Task: estimate the ML-r2SCAN result for chromium in hexagonal close-packed cobalt at 550 K.
Answer: Gibbs energy of GB segregation -0.18 eV

Q: What does ML-r2SCAN give for Au dissolved in Ni at 850 K?
A: The Gibbs energy of GB segregation is -0.59 eV.